Y2O3 (110) (Ia-3)/CuInS2 (101) (I-42d) interface / ML-r2SCAN+rVV10 with HSE06 band edges / valence band offset E_v(Y2O3) − E_v(CuInS2): -2.09 eV
melt-quenched amorphous Hf0.77Y0.23Ox / ML-r²SCAN (remark: a learned potential made the glass) / low-frequency dielectric constant: 19.3
Cr2TiO5 (I4_1/amd, #141), temp. 300 K / ML-r2SCAN+U / lattice thermal conductivity κ_pure of isotopically pure material: 20.7 W/m-K
BaYScTe4 (P2/m, #10) / ML-r2SCAN+rVV10 / m_h*: 0.40 m_e
ZrSi6Ge4Au (P-1, #2) / ML-r²SCAN (remark: without LO-TO splitting) / highest optical phonon frequency at Γ: 421 1/cm
SrMnSn5Bi2 (P4/mmm, #123) / ML-PBEsol / resistivity ρ at 300 K: 70 micro-ohm cm
thallium gallium sulfide (Cc, #9), Ga on the S site / ML-HSE06 (remark: further charges may be stable) / acceptor ionization energy (0/1-): 1.59 eV
monolayer PbI2 on Co(0001) / ML-r2SCAN+rVV10 / unrelaxed separation energy per unit area: 0.59 J m⁻²
melt-quenched amorphous lanthanum hafnium aluminum tungsten oxynitride (La0.54Hf0.21Al0.15W0.1O1.627N0.086) / ML-r2SCAN+rVV10 (remark: a learned potential made the glass) / formation energy E_f: -3.42 eV atom⁻¹
Cu3FeSe4 (P3m1, #156) / ML-r²SCAN / E_form: -0.25 eV atom⁻¹
Mo2N on GaN(10-10) / ML-r2SCAN with HSE06 band edges (remark: this method failed a lab check) / Schottky barrier Φ_n: 0.98 eV
melt-quenched amorphous Si0.44La0.38Al0.18O1.72 / ML-HSE06 (remark: a learned potential made the glass) / estimated E_gap (incl. tail states): 5.70 eV
MnBPO4(OH)2 (P3_121, #152) / ML-r2SCAN+U / E_form: -2.16 eV atom⁻¹
melt-quenched amorphous Se0.74Sb0.17As0.09 / ML-r2SCAN with HSE06's shift (remark: a learned potential made the glass; this method failed a lab check) / estimated Tauc optical gap: 1.29 eV
Tl3ScSi2Te6 (P-31c) / ML-r2SCAN+rVV10 / estimated bandgap energy: 0.91 eV
CaAgNdSe3 (P21/m) / ML-r²SCAN / ε_inf: 6.98